Estimates for ideal, clean interfaces

cubic Nb3Ge(110)/bcc Ra(110) junction by ML-estimated r²SCAN+rVV10 -> work of separation 1.79 J/m²
hexagonal Cd(10-11)/hexagonal NbSe2(0001) junction by ML-estimated r²SCAN+rVV10 -> work of separation 0.88 J/m²